Surrogate-model predictions

| Formula | Case | Functional | Remark | Transition level below conduction band (+6/+4) [eV] |
|---|---|---|---|---|
| polar orthorhombic HfO2 | I on O's site next to interstitial H | ML-predicted HSE06 | shallow levels aren't counted | 5.81 |